Surrogate-model predictions

When bcc V(110) with a rutile RuO2(100) overlayer is calculated with ML-r²SCAN+rVV10, the work per unit area to separate the interface into two free surfaces is 6.3 J m-2. We ran ML-r²SCAN+rVV10 on the YF3(010)/Ru(0001) interface (remark: this method failed a lab check: a work of adhesion's change between two substrates) and found that its reversible work per unit area to separate the interface into two free surfaces is 0.43 J m-2. We ran ML-r²SCAN+rVV10 on Fm-3m ScS(100) on P63/mmc Sr(10-11) and found that its work per unit area to separate the interface into two free surfaces is 0.9 J m-2. When trigonal SrMg2Bi2(10-11) with a cubic NbN(100) overlayer is calculated with ML-r²SCAN+rVV10 (remark: this method failed a lab check: work of separation), the work per unit area to separate the interface into two free surfaces is 0.91 J m-2.